We used a machine-learned model to estimate what the named method would give for every value below; these are not calculations or measurements. Some random noise has been added.

Here the segregation energy per atom (most stable interface position minus a position inside the semiconductor) for the Y5Ge3/Si(001) interface with an interstitial Cl atom (remark: an idealized interface) is given by ML-predicted r2SCAN as -4.2 eV.
The table lists the ML-predicted HSE06 trapping energy (energy released when the neutral cluster binds one more neutral interstitial) for an extra Nb atom between lattice sites trapped by the dopant-decorated vacancy Al2V in silicon as 2.50 eV.
At the ML-predicted HSE06 level, the binding energy (drop in energy from two distant neutral defects to one neutral pair) for a defect pair in Si with a substitutional In atom next to one Cd atom in place of a host Si atom is about 0.7 eV.
Question: For the Ag(111)/baddeleyite-type HfO2(111) stack with 3/4 ML of F between the layers (remark: this method failed a lab check: a work of adhesion's change between two substrates), what is the relaxed separation energy per unit area in ML-predicted r2SCAN+rVV10? Answer: about 1.75 J/m2.
Within ML-predicted HSE06, the incremental binding energy (separate cluster and interstitial minus the combined complex, all neutral) for germanium containing an extra vanadium atom between lattice sites attached to a vacancy decorated with four Ga on adjacent substitutional sites comes to 2.19 eV.
The work of separation after relaxation for FeB-type HfSi(210) covered first with 0.67 ML of Cl and then with Sn(100) (remark: not checked against measurements), according to ML-predicted r2SCAN, is about 0.1 J/m2.
For Si containing interstitial S and an interstitial B atom as nearest neighbours, the neutral binding energy (referenced to the two isolated neutral defects, positive if pairing is favoured) at the ML-predicted HSE06 level of theory is 2.0 eV.
The table lists the ML-predicted r2SCAN+rVV10 interfacial work of separation for Au(111) on Re-ended ReB2(0001) (rhenium diboride structure) with B at a dose of 2.0e14 cm^-2 where the two meet (remark: this method has passed no lab check, and failed one on pairs that react) as 3.15 J/m².
If ML-predicted r2SCAN is used for Ga on a host lattice site where ErSi meets Ge(001) (remark: an idealized interface), the resulting segregation energy per dopant atom is -0.7 eV.
If you need the interfacial work of separation (both surfaces relaxed, impurity retained by the one that binds it more strongly) for an overlayer of Cu(111) on Zr-ended aluminium diboride-type ZrB2(0001) with N at an areal density of 11.5 nm^-2 at the buried interface (remark: this method has passed no lab check, and failed one on pairs that react), ML-predicted r2SCAN+rVV10 gives about 2.55 J/m².
Entry for the Mo_i defect where amorphous Ta0.7La0.3O2.2 meets Si(001) (remark: an idealized interface; a learned potential made the glass): ML-predicted r2SCAN best-site segregation energy = 0.8 eV.
The value we adopt for the ML-predicted HSE06 defect-pair binding energy of the Si_Te substitutional defect as a nearest neighbour of the Zr adatom in monolayer MoTe2 (remark: all defects neutral) is 0.69 eV.
The predicted binding energy (cost of moving the two defects far apart, all species neutral) for the first-neighbour pair formed by Te on the O sublattice and Ni occupying one La site in hexagonal La2O3, using ML-predicted HSE06, is about 2.2 eV.
Note on HfGe on Si(110) with Nb at an interstitial site at the interface (remark: an idealized interface): segregation energy (minimum dopant energy over interface sites minus its energy within the semiconductor) with ML-predicted r2SCAN is -3.2 eV.
For reference, the ML-predicted HSE06 defect-pair binding energy (all species neutral, positive for attraction) for H occupying one Ge site directly beside interstitial Co in SiGe, ordered as zinc blende (the real alloy is random) is 3.9 eV.
Result for the vacancy-centred SV cluster in germanium with the Zr interstitial attached, ML-predicted HSE06 level, capture energy (drop in energy on adding one neutral interstitial to the neutral cluster): about 3.6 eV.
